Predictions of a model fitted to DFT for real and hypothetical materials.

ML-r2SCAN+rVV10 predicts that monoclinic Fe₃In₃ScYO₁₂ (Pc) has an enthalpy of formation of -2.33 eV atom⁻¹.
ML-r2SCAN+rVV10 gives amorphous 84.8HfO₂-10.5TiO₂-4.7La₂O₃ (mol%) (remark: a learned potential made the glass) an elastic modulus of 138 GPa.
ML-r2SCAN meta-GGA predicts that tetragonal Zn₂MgSc₃ (P4/mmm) has a G of 40.2 GPa.
ML-r2SCAN+rVV10 gives tetragonal EuMg₃Br₈ (I4/mmm) an estimated energy gap of 1.32 eV.
ML-r2SCAN+rVV10 with HSE06 band edges gives Ru on Se's site in GeSeS (P21/c) (remark: further charges may be stable) a charge-state transition level (1-/0) referenced to the VBM of 1.61 eV.
ML-HSE06 hybrid DFT predicts that the (11-2) surface of TiSnF6 (C2/c) (from the bulk band edges) has an ionization energy of 8.39 eV.
ML-r2SCAN+rVV10 gives a LiF(100)/BiFeO₃(112̄0) junction (remark: this method failed a lab check) a work of separation of 0.66 J m⁻².
ML-r2SCAN meta-GGA predicts that the (110) surface of CsBSe2 (Immm) has an ionization energy of 4.58 eV.
ML-r2SCAN meta-GGA gives SrY3Si8Ge2Ir6 (P1) an unscreened plasma frequency of 3.06 eV.
ML-r2SCAN+rVV10 predicts that Fm-3m CaS(100) on Pm-3m NiAl(110) (remark: this method failed a lab check) has a work of separation of 0.81 J m⁻².
ML-HSE06 hybrid DFT gives monoclinic SrBaOCl₂ (C2/m) an optical permittivity ε_opt of 2.77.
ML-r2SCAN meta-GGA predicts that rhombohedral BiSrS₃ (R3̄) has an optical permittivity ε_opt of 7.64.